{"compound": "Hf2ZrCo2Si3Pt", "space_group": "P4/mmm", "method": "ML-DFT-r2SCAN", "formation energy [eV/atom]": -0.90}
{"compound": "YCoNi", "space_group": "Imma", "method": "ML-r2SCAN, quasi-harmonic to first order", "mean linear thermal expansion at 300 K by r2SCAN [10⁻⁶/K]": 13.2}
{"compound": "P63/mmc Ru(0001) on P6/mmm ThIr5(10-10)", "method": "ML-r2SCAN+rVV10", "remark": "this method failed a lab check", "work of separation [J/m²]": 4.78}
{"compound": "GaSb/In0.125Ga0.875As0.75P0.25 interface, pseudomorphic on GaAs(110)", "method": "ML-HSE06 with spin–orbit coupling", "remark": "this method failed a lab check", "hole barrier from the first layer into the second [eV]": 1.24}
{"compound": "amorphous Al2O3-In2O3-SiO2-TiO2 (molar ratio 47.8:29.2:15.9:7.1)", "method": "ML-r2SCAN with HSE06's shift", "remark": "a learned potential made the glass; this method failed a lab check", "estimated Tauc gap [eV]": 3.81}
{"compound": "Mg23Zn8GeS32", "space_group": "P-42m", "method": "ML-DFT-r2SCAN", "mean linear thermal expansion at 300 K [ppm/K]": 5.9}
{"compound": "CuMg2InSe4", "space_group": "Pmn21, no. 31", "method": "ML-DFT-r2SCAN", "mean electron effective mass [m_e]": 0.159}
{"compound": "C5H16BrN2O4VPd", "space_group": "P-1, no. 2", "method": "ML-r2SCAN+rVV10", "hole mass [m_e]": 18.3}
{"compound": "Ba2Zn2Bi3 (112) surface", "space_group": "Cmcm, no. 63", "method": "ML-DFT-r2SCAN", "surface energy [J/m2]": 0.40}
{"compound": "Ba2SeF2", "space_group": "I4/mmm, no. 139", "method": "ML-DFT-r2SCAN", "hole mass [m_e]": 1.22}
{"compound": "LaGeSbO6", "space_group": "P312, no. 149", "system": "temperature: 300", "method": "ML-DFT-r2SCAN", "mean lattice thermal conductivity with one isotope of each element at 300 K by the Boltzmann equation in r2SCAN [W/(m K)]": 9.1}
{"compound": "amorphous SnO2-ZnO-Ta2O5 (molar ratio 62:31:7)", "method": "ML-DFT-r2SCAN", "remark": "a learned potential made the glass", "static dielectric constant": 15.5}
{"compound": "Fdd2 Y3Ge5 (011) contact to Fm-3m Na2Se (111), coincidence cell 2", "method": "ML-r2SCAN+rVV10 with HSE06 band edges", "remark": "this method failed a lab check", "electron barrier [eV]": 0.84}
{"compound": "Mg3Sn/a-ZrO2", "method": "ML-DFT-r2SCAN", "remark": "a learned potential made the glass; this method failed a lab check", "effective work function [eV]": 3.48}
{"compound": "Fe2PdPt", "space_group": "P4/mmm", "system": "(102) surface", "method": "ML-DFT-r2SCAN", "surface energy [J/m2]": 1.88}
{"compound": "NaInW2O8", "space_group": "C2221, no. 20", "method": "ML-r2SCANh", "estimated band gap [eV]": 4.66}
{"compound": "Sc3HfC2S2", "space_group": "P3m1, no. 156", "method": "ML-r2SCAN+rVV10", "shear modulus [GPa]": 111}
{"compound": "K2Mg3B3H16", "space_group": "P-1", "method": "ML-DD-r2SCANH with spin-orbit coupling", "estimated band gap [eV]": 7.27}
{"compound": "amorphous Al65Sr22Si13 oxide", "method": "ML-r2SCAN+rVV10", "remark": "a learned potential made the glass", "formation energy [eV/atom]": -3.24}
{"compound": "K3Rb3Zn5HgF18", "space_group": "P3, no. 143", "method": "ML-DFT-HSE06", "estimated band gap [eV]": 4.81}
{"compound": "Ra3Y4O9", "space_group": "R32", "method": "ML-r2SCAN+rVV10", "bulk modulus [GPa]": 115}
{"compound": "K(110) on La2O3(0001) (A-type sesquioxide structure)", "method": "ML-r2SCAN+rVV10", "remark": "this method failed a lab check", "work of separation [J/m²]": 0.26}
{"compound": "amorphous HfO2-Li2O-Al2O3 (molar ratio 68.4:21.7:9.9)", "method": "ML-r2SCAN+rVV10", "remark": "a learned potential made the glass", "Young's modulus [GPa]": 127}
{"compound": "Hf4Zr4Al4SeS (10-17) surface", "space_group": "R-3m, no. 166", "method": "ML-DFT-r2SCAN", "surface energy [J/m2]": 1.72}
{"compound": "Ga0.6875Al0.3125Sb/Ga0.25In0.75As interface, pseudomorphic on InAs0.25P0.75(001)", "method": "ML-HSE06 with spin–orbit coupling", "remark": "this method failed a lab check", "electron barrier from the first layer into the second [eV]": -1.11}
{"compound": "CsNb3O8", "space_group": "P21", "method": "ML-DFT-r2SCAN", "mean lattice thermal conductivity with one isotope of each element at 300 K by the Boltzmann equation in r2SCAN [W/(m K)]": 1.42}
{"compound": "R-3m GeSb2Te4 (0001)/P21/c La2SiO5 (10-1) heterointerface", "method": "ML-r2SCAN+rVV10 with HSE06 band edges", "valence offset (film less substrate) [eV]": 2.38}
{"compound": "SrCa2B12O21", "space_group": "Pm, no. 6", "system": "Te_O", "method": "ML-r2SCAN with HSE06 band edges", "remark": "further charges may be stable", "transition level above valence band (+1/0) [eV]": 2.05}
{"compound": "Ca3I3Br2", "space_group": "Cmcm, no. 63", "method": "ML-DFT-r2SCAN", "hole mass [m_e]": 4.7}
{"compound": "RbZrTiN3", "space_group": "C2", "system": "temperature: 300", "method": "ML-DFT-r2SCAN", "mean lattice thermal conductivity with one isotope of each element at 300 K by the Boltzmann equation in r2SCAN [W/(m K)]": 7.1}
{"compound": "LiZnAs", "space_group": "F-43m", "method": "ML-r2SCAN+rVV10", "mean lattice thermal conductivity with one isotope of each element at 300 K by the Boltzmann equation in r2SCAN [W/(m K)]": 8.3}
{"compound": "Ba3CaAu4", "space_group": "P4/mmm", "method": "ML-DFT-r2SCAN", "shear modulus [GPa]": 16.0}